Properties predicted by machine learning for materials that may not exist:

ML-r2SCAN with HSE06's shift gives amorphous Ti48Nb29Ta23 oxide (remark: a learned potential made the glass; this method failed a lab check) an estimated Tauc optical gap of 4.14 eV.

ML-HSE06 with spin-orbit coupling where it matters, over all directions gives ordered Cs0.5Rb0.5SmS2 in Pmma, no. 51 a me* of 0.55 m0.

ML-r2SCAN predicts that Sr2As2O2Se3 in C2/m has a me* of 0.29 m0.

ML-HSE06 predicts that Sr7PI7OF10 in P-1, no. 2 has an optical permittivity ε_opt of 3.10.